Rough figures, taken from calculations and perturbed at random

Task: estimate the approximate HSE06 hybrid DFT result for Ge migration by the interstitial mechanism in SiC [F-43m] (3C, charge 0).
Answer: ΔEm for 3D migration 2.12 eV

Task: estimate the approximate HSE06 hybrid DFT result for W_Hf–N_O in ordered Hf0.5Zr0.5O2 [Pc] (an ordered alloy) (remark: N_O–W_Hf(+5) may not be converged; a level of N_O–W_Hf may be missing).
Answer: (5+/3+) charge transition level above the VBM 1.15 eV

Q: What does approximate HSE06 hybrid DFT give for a vacancy of Hf next to a vacancy of O in HfO2 [Pca21] (remark: the host may rearrange around v_Hf–v_O(0))?
A: The (0/2-) charge transition level above the VBM is 1.07 eV.

Task: estimate the approximate HSE06 hybrid DFT result for P_Si–B_Ge in zinc-blende Si0.5Ge0.5 (an ordered alloy) (remark: P_Si(+1) can rearrange into a lower defect).
Answer: pairing energy (> 0 is attractive) for (B_Ge-P_Si)^0 formed from B_Ge^- + P_Si^+ 0.15 eV

Task: estimate the approximate HSE06 hybrid DFT result for V_N–O_N in gallium nitride (GaN).
Answer: (+/0) charge transition level above the VBM 2.34 eV

Q: What does approximate HSE06 hybrid DFT give for Ga_Sb–Ga_Sb in gallium antimonide (GaSb)?
A: The (2-/3-) charge transition level above the VBM is 1.44 eV.

Task: estimate the approximate HSE06 hybrid DFT result for V_B–S_N in cubic boron nitride.
Answer: (-/2-) charge transition level above the VBM 3.61 eV

Q: What does approximate HSE06 hybrid DFT give for V_Al–Be_Al in aluminum arsenide (AlAs) (remark: Be_Al–v_Al can rearrange into a lower defect; v_Al can rearrange into a lower defect)?
A: The pairing energy (> 0 is attractive) for (Be_Al-V_Al)^4- formed from Be_Al^- + V_Al^3- is -0.84 eV.

Task: estimate the approximate HSE06 hybrid DFT result for S_C–As_C in cubic diamond (carbon) (remark: As_C–S_C(0) has rearranged away from the named sites; the host may rearrange around As_C–S_C(0)).
Answer: pairing energy (> 0 is attractive) for EF = Ev + Eg/2 -0.47 eV

Q: What does approximate HSE06 hybrid DFT give for Sr_La–Ca_La in rhombohedral perovskite lanthanum aluminate?
A: The (+/0) charge transition level above the VBM is -0.03 eV.

Task: estimate the approximate HSE06 hybrid DFT result for zinc interstitial migration in alumina (Al2O3) [R-3c] (corundum, q=+2).
Answer: ΔEm for 3D migration 2.43 eV

Task: estimate the approximate r2SCAN meta-GGA result for manganese interstitial migration in aluminum nitride (AlN) (q=+2, unpaired electrons: 5).
Answer: migration energy in the (0 0 1) plane 1.54 eV